Estimates for ideal, clean interfaces

surrogate r2SCAN+rVV10 predicts that 1T-PtTe2(0001) on top of cubic GeTe(100) (remark: this method failed a lab check: work of separation) has a work of separation of 0.38 J/m².
surrogate r2SCAN+rVV10 predicts that tetragonal PdHg(110) on top of emplectite BiCuS2(001) (remark: this method failed a lab check: work of separation) has a work of separation of 0.93 J/m².
surrogate r2SCAN+rVV10 predicts that cubic SrHg(111) on top of tetragonal W5Si3(110) has a work of separation of 2.04 J/m².
surrogate r2SCAN+rVV10 gives cubic CoSi(100) on top of orthorhombic AgCuS(010) (remark: this method failed a lab check: work of separation) a work of separation of 1.68 J/m².
surrogate r2SCAN+rVV10 gives tetragonal Ni3P(110) on top of bcc Na(110) a work of separation of 1.44 J/m².
surrogate r2SCAN+rVV10 predicts that rhombohedral Bi2Se3(0001) on top of cubic ZrO2(110) has a work of separation of 0.52 J/m².
surrogate r2SCAN+rVV10 gives Cmcm NiB(010) on I-42d CdSnAs2(110) (remark: this method failed a lab check: work of separation) a work of separation of 1.28 J/m².
surrogate r2SCAN+rVV10 predicts that rhombohedral RbErS2(10-14) on top of zinc-blende ZnTe(110) has a work of separation of 0.41 J/m².